Surrogate-model predictions

According to surrogate HSE06, substitutional Ag on the Si sublattice next to C substituting for O in α-quartz SiO2 has a binding energy (Fermi level at the valence band's top) of 7.35 eV.

According to estimated HSE06, a H_i interstitial beside a Be_i interstitial in zinc-blende GaAs has a binding energy (Fermi level at mid-gap) of 1.38 eV.

According to ML-predicted HSE06, the Ag_In-Ag_Zn pair in crystalline InGaZnO4, with Ga and Zn ordered in rows has a fixed-charge binding energy (q = -3) of -0.54 eV.

At the ML-estimated HSE06 level, B replacing a Hf atom next to a S_O substitution in polar orthorhombic HfO2 shows a reaction energy gain for B_Hf(-1) + S_O(+4) → B_Hf–S_O(+3) of 4.41 eV.